# Surrogate-model predictions for real and hypothetical materials

Compound & Method & Remark & DC dielectric constant \\
\hline
melt-quenched amorphous Al/Ge-doped SiO$_{2}$ (18 cation % Al and 6 cation % Ge) & ML-r2SCAN & a learned potential made the glass & 4.30 \\
amorphous C52Si48 oxide & ML-r2SCAN & a learned potential made the glass & 3.90 \\
amorphous Ca43Ti39Al18 oxide & ML-r2SCAN & a learned potential made the glass & 15.6 \\
melt-quenched amorphous Sn-Ga-Zn-O (cation ratio Sn:Ga:Zn = 64:21:15) & ML-r2SCAN & a learned potential made the glass & 14.1 \\
melt-quenched amorphous indium-germanium-antimony-selenium (6 at.% In, 16 at.% Ge, 20 at.% Sb and 58 at.% Se) & ML-r2SCAN & a learned potential made the glass & 19.9 \\
melt-quenched amorphous Ta-Al-Sn-O (cation ratio Ta:Al:Sn = 48:29:23) & ML-r2SCAN & a learned potential made the glass & 14.0 \\
melt-quenched amorphous Zn-Si-Sn-In-O (cation ratio Zn:Si:Sn:In = 53:27:13:7) & ML-r2SCAN & a learned potential made the glass & 10.6 \\
melt-quenched amorphous Ga-Zr-Sn-Zn-O (cation ratio Ga:Zr:Sn:Zn = 36:32:25:7) & ML-r2SCAN & a learned potential made the glass & 15.8 \\
amorphous Ti65Hf20Zr15 oxide & ML-r2SCAN & a learned potential made the glass & 26.8 \\
melt-quenched amorphous gallium-silver-arsenic-selenium (16 at.% Ga, 10 at.% Ag, 17 at.% As and 57 at.% Se) & ML-r2SCAN & a learned potential made the glass & 14.6 \\
amorphous In45Zn19Sn18W18 oxide & ML-r2SCAN & a learned potential made the glass & 16.0 \\
amorphous Ti76La24 oxide & ML-r2SCAN & a learned potential made the glass & 29.2 \\
melt-quenched amorphous Ga$_{27.4}$Ti$_{6.6}$Ba$_{5.3}$Hf$_{4.9}$O$_{29.1}$N$_{26.8}$ & ML-r2SCAN & a learned potential made the glass & 16.1 \\
melt-quenched amorphous cobalt-silicon-carbon-hydrogen (25 at.% Co, 39 at.% Si, 25 at.% C and 11 at.% H, 2.463 g/cm3) & ML-r2SCAN & a learned potential made the glass & 14.2 \\
amorphous Zn61In20Ga10Sn9 oxide & ML-r2SCAN & a learned potential made the glass & 13.8 \\
amorphous In58Cu24Si18 oxide & ML-r2SCAN & a learned potential made the glass & 13.3 \\
melt-quenched amorphous IGZO (Zn:Ga:In = 53:39:8) & ML-r2SCAN & a learned potential made the glass & 12.4 \\
melt-quenched amorphous Sn-Zn-Ga-O (cation ratio Sn:Zn:Ga = 58:26:16) & ML-r2SCAN & a learned potential made the glass & 14.2 \\
melt-quenched amorphous Hf-Y-Ta-O (cation ratio Hf:Y:Ta = 52:25:23) & ML-r2SCAN & a learned potential made the glass & 19.5 \\
melt-quenched amorphous Ta-Al-Bi-Ti-O (cation ratio Ta:Al:Bi:Ti = 51:28:15:6) & ML-r2SCAN & a learned potential made the glass & 16.6 \\
melt-quenched amorphous arsenic-sulfur (14 at.% As and 86 at.% S) & ML-r2SCAN & a learned potential made the glass & 5.57 \\
melt-quenched amorphous gallium-germanium-tellurium-sulfur (13 at.% Ga, 25 at.% Ge, 38 at.% Te and 24 at.% S) & ML-r2SCAN & a learned potential made the glass & 19.3 \\
amorphous Ba40Hf18Te42 & ML-r2SCAN & a learned potential made the glass & 16.6 \\
melt-quenched amorphous Zr-Y-P-O (cation ratio Zr:Y:P = 59:29:12) & ML-r2SCAN & a learned potential made the glass & 19.3 \\
melt-quenched amorphous Ta-Ge-B-O (cation ratio Ta:Ge:B = 54:28:18) & ML-r2SCAN & a learned potential made the glass & 11.6 \\
melt-quenched amorphous indium-zinc-sulfur (51 at.% In, 30 at.% Zn and 19 at.% S) & ML-r2SCAN & a learned potential made the glass & 23.7 \\
amorphous In13Sn4Se54Te29 & ML-r2SCAN & a learned potential made the glass & 23.2 \\
melt-quenched amorphous Sn-Mg-Zn-Ga-O (cation ratio Sn:Mg:Zn:Ga = 40:28:19:13) & ML-r2SCAN & a learned potential made the glass & 13.2 \\
melt-quenched amorphous Nb$_{27.5}$Zr$_{2.1}$O$_{65.5}$N$_{4.9}$ & ML-r2SCAN & a learned potential made the glass & 25.8 \\
melt-quenched amorphous La-Li-O (cation ratio La:Li = 59:41) & ML-r2SCAN & a learned potential made the glass & 21.8 \\
amorphous Cu44B40Al16 oxide & ML-r2SCAN & a learned potential made the glass & 7.8 \\
melt-quenched amorphous Al-B-W-O (cation ratio Al:B:W = 51:42:7) & ML-r2SCAN & a learned potential made the glass & 6.24 \\